{"compound": "ScBO₃", "space_group": "Pnma, no. 62", "method": "ML-r2SCAN", "formation energy per atom [eV per atom]": -3.2}
{"compound": "glassy silicon yttrium strontium oxide (Y/(Si+Y+Sr) = 0.36, Sr/(Si+Y+Sr) = 0.2)", "method": "an ML model of a learned potential", "ρ_mass [g/cm³]": 3.9}
{"compound": "Bi₃Co₆Ti₆Sb₂As", "space_group": "P-1, no. 2", "system": "C substituting for As (C(As))", "method": "ML-r²SCAN with HSE06 band edges", "remark": "further charges may be stable", "(0/1−) level relative to the valence band maximum [eV]": 0.2}
{"compound": "Zn₅CN₂ (2 0 1)", "space_group": "C222, no. 21", "method": "an ML model of the study of adsorption in HSE06 (starting from r²SCAN's structures)", "HSE06 adsorption energy of OH [eV]": -0.2}